# Output of a DFT surrogate for materials that may not exist

With ML-HSE06 + spin-orbit coupling, we obtain for InAs0.875P0.125/GaAs on InP(001) (remark: this method failed a lab check) a hole barrier from the first layer into the second of -0.1 eV.

Calculations on Ag47 In1 S24 (P2/m, no. 10) with ML-r²SCAN yield a static dielectric constant of 15.

With ML-r²SCAN+rVV10 with HSE06 band edges, we obtain for Li_i in Bi2 O21 S6 (P-1, no. 2) (in the growth limit that most favours this defect) (remark: further charges may be stable) a formation energy with Fermi level in mid gap of 0.7 eV.

Calculations on amorphous 85.7HfO2–14.3Y2O3 (mol%) with ML-r²SCAN+rVV10 (remark: a learned potential made the glass) yield a Young's modulus of 141 GPa.

Calculations on Mn1 Ni1 O3 S1 Sr2 (P4/nmm, no. 129) with ML-r²SCAN yield a predicted band gap of 0.3 eV.

Calculations on the WS2 monolayer/RuAl(110) interface with ML-r²SCAN+rVV10 yield a unrelaxed work of separation of 1.4 J/m².

Calculations on the HfGa2/O-terminated diamond(111) interface with ML-r²SCAN yield an interface energy of -5.4 J/m².

With ML-r²SCAN+rVV10, we obtain for Ba6 Mg2 S2 Sn3 (P213, no. 198) a formation energy of -1.2 eV/atom.